(1 1 0)-oriented cubic CaZnGe surface (space group P213)
functional: ML-r²SCAN
WF: 3.17 eV